Estimated by a model fitted to DFT

* magnesium selenide (100) on strontium selenide (100): ML-predicted r2SCAN+rVV10 work of separation 0.39 J/m²
* P63mc MoN(11-20) on Cmcm LaRh(010): ML-predicted r2SCAN+rVV10 work of separation 2.66 J/m²